Machine-learning estimates, not calculations

According to surrogate r²SCAN+rVV10, P4/mmm K2PtCl4(001) on Pnna GeAsSe(001) has an ideal work of separation (W_sep) of 0.16 J m⁻². According to surrogate r²SCAN+rVV10, the hexagonal La(0001)/orthorhombic IrSi(010) interface has an ideal work of separation (W_sep) of 3.72 J m⁻². At the surrogate r²SCAN+rVV10 level, the rutile-type IrO2(110)/δ-TaNi3(001) interface shows an ideal work of separation (W_sep) of 3.08 J m⁻². At the surrogate r²SCAN+rVV10 level, the tetragonal Nb3Si(100)/t-ZrO2(001) interface (remark: this method failed a lab check: work of separation) shows an ideal work of separation (W_sep) of 2.28 J m⁻². At the surrogate r²SCAN+rVV10 level, the cubic PrH2(111)/cubic ZnSe(110) interface (remark: this method failed a lab check: work of separation) shows an ideal work of separation (W_sep) of 0.99 J m⁻². At the surrogate r²SCAN+rVV10 level, the orthorhombic perovskite SrNbO3(010)/zinc-blende BN(100) interface (remark: this method failed a lab check: work of separation) shows an ideal work of separation (W_sep) of 2.39 J m⁻². According to surrogate r²SCAN+rVV10, the orthorhombic AuSn4(001)/D019 Ti3Al(0001) interface has an ideal work of separation (W_sep) of 2.62 J m⁻². According to surrogate r²SCAN+rVV10, the CrB-type NiB(110)/orthorhombic TiGe2(010) interface has an ideal work of separation (W_sep) of 2.62 J m⁻². According to surrogate r²SCAN+rVV10, Fddd TiSi2(001) on P63/mmc Ta2AlC(0001) has an ideal work of separation (W_sep) of 4.84 J m⁻². At the surrogate r²SCAN+rVV10 level, the ε-Cu15Si4(100)/tetragonal Mo5Si3(100) interface shows an ideal work of separation (W_sep) of 4.1 J m⁻². At the surrogate r²SCAN+rVV10 level, the hexagonal MnBi(10-10)/cubic Ir3Ge7(100) interface shows an ideal work of separation (W_sep) of 1.45 J m⁻². According to surrogate r²SCAN+rVV10, the TaN(10-10) (P-62m)/tetragonal Zr3Te(110) interface has an ideal work of separation (W_sep) of 4.79 J m⁻². At the surrogate r²SCAN+rVV10 level, an Ir(111)/rock salt-type TaN(110) stack (remark: this method has passed no lab check, and failed one on pairs that react) shows a separation work of 4.54 J m⁻². According to surrogate r²SCAN+rVV10, the Cu3Au-type VIr3(111)/cubic ZrO2(111) interface (remark: this method failed a lab check: work of separation) has an ideal work of separation (W_sep) of 1.64 J m⁻². According to surrogate r²SCAN+rVV10, a Cu(001)/Y2SiO5(−111) stack (remark: this method failed a lab check: a work of adhesion's change between two substrates) has a separation work of 1.06 J m⁻². According to surrogate r²SCAN+rVV10, the WC-type ZrTe(10-10)/cubic CeO2(110) interface (remark: this method failed a lab check: work of separation) has an ideal work of separation (W_sep) of 0.45 J m⁻². At the surrogate r²SCAN+rVV10 level, P3221 SiO2(10-11) on R-3m NaYS2(10-11) shows an ideal work of separation (W_sep) of 1.31 J m⁻². According to surrogate r²SCAN+rVV10, the α-V3S(100)/orthorhombic YGe(111) interface has an ideal work of separation (W_sep) of 2.59 J m⁻². According to surrogate r²SCAN+rVV10, the orthorhombic perovskite NaMgF3(001)/TiO2(100) (P42/mnm) interface has an ideal work of separation (W_sep) of 1.42 J m⁻². According to surrogate r²SCAN+rVV10, the cubic BaTe(100)/orthorhombic Sc2S3(001) interface has an ideal work of separation (W_sep) of 0.8 J m⁻². According to surrogate r²SCAN+rVV10, the rhombohedral Al2O3(0001)/trigonal Ge2As2Te5(0001) interface has an ideal work of separation (W_sep) of 0.48 J m⁻². According to surrogate r²SCAN+rVV10, the tetragonal Fe2B(211)/NaCl-type TbAs(100) interface has an ideal work of separation (W_sep) of 2.08 J m⁻². According to surrogate r²SCAN+rVV10, the cubic YB6(111)/palmierite-type Sr3V2O8(0001) interface (remark: this method failed a lab check: work of separation) has an ideal work of separation (W_sep) of 1.01 J m⁻². At the surrogate r²SCAN+rVV10 level, the cubic V3Sb(111)/cubic Si(111) interface (remark: this method failed a lab check: work of separation) shows an ideal work of separation (W_sep) of 4.1 J m⁻².